These calculated values have been blurred a little, so none is exact

crystal  system  functional  remark  0/-2 ionization level above the VBM [eV]
baddeleyite-type HfO2  Y substituting for Hf paired with interstitial Li  approximate HSE06  some electrons of Y_Hf–Li_i(-2) may be the host's own  5.48